1. trigonal BaNi₄Ag₆Sn [P312, No. 149]: ML-r²SCAN, quasi-harmonic to first order r²SCAN orientation-averaged coefficient of linear thermal expansion at 300 K 17.0 ppm/K
2. LaCo6O11 [P63/mmc]: ML-r²SCAN+U orientation-averaged linear expansion coefficient α(300 K) 6.3 ppm/K
3. monoclinic Zn₂Si₂As₃Sb [C2, No. 5]: ML-r²SCAN, quasi-harmonic to first order r²SCAN orientation-averaged coefficient of linear thermal expansion at 300 K 6.6 ppm/K
4. monoclinic ScTa₃O₆ [P2₁, No. 4]: ML-r²SCAN+U orientation-averaged linear expansion coefficient α(300 K) 4.9 ppm/K
5. orthorhombic ordered Sn₀.₈₇₅Si₀.₁₂₅O₂ [Immm, No. 71]: ML-r²SCAN orientation-averaged linear expansion coefficient α(300 K) 4.4 ppm/K
6. monoclinic Hf₂CoRhBi₂ [Pm, No. 6]: ML-r²SCAN orientation-averaged linear expansion coefficient α(300 K) 8.2 ppm/K
7. trigonal BaNbVO₆ [P3, No. 143]: ML-r²SCAN, quasi-harmonic to first order r²SCAN orientation-averaged coefficient of linear thermal expansion at 300 K 10.0 ppm/K
8. CaMgP4O12 [C2/c]: ML-r²SCAN orientation-averaged linear expansion coefficient α(300 K) 8.7 ppm/K
9. orthorhombic Ti₂Zn₃Al₃ [Pmmm, No. 47]: ML-r²SCAN, quasi-harmonic to first order r²SCAN orientation-averaged coefficient of linear thermal expansion at 300 K 11.5 ppm/K
10. cubic Fe₄BiSb₁₂ [Im3̄, No. 204]: ML-r²SCAN orientation-averaged linear expansion coefficient α(300 K) 12.5 ppm/K
11. rhombohedral Pd₉Pt₁₂Rh₁₃ [R3̄, No. 148]: ML-r²SCAN, quasi-harmonic to first order r²SCAN orientation-averaged coefficient of linear thermal expansion at 300 K 9.3 ppm/K
12. orthorhombic WCrAu₂ [Amm2, No. 38]: ML-r²SCAN orientation-averaged linear expansion coefficient α(300 K) 11.8 ppm/K
13. hexagonal C₁₁H₆O₃ [P6₃mc, No. 186]: ML-r²SCAN orientation-averaged linear expansion coefficient α(300 K) 18.9 ppm/K
14. olivine magnesium orthogermanate: ML-r²SCAN orientation-averaged linear expansion coefficient α(300 K) 9.8 ppm/K
15. Ca2TiO4 [Fddd]: ML-r²SCAN orientation-averaged linear expansion coefficient α(300 K) 9.1 ppm/K
16. orthorhombic Ac₃AgS₂ [Cmme, No. 67]: ML-r²SCAN, quasi-harmonic to first order r²SCAN orientation-averaged coefficient of linear thermal expansion at 300 K 11.6 ppm/K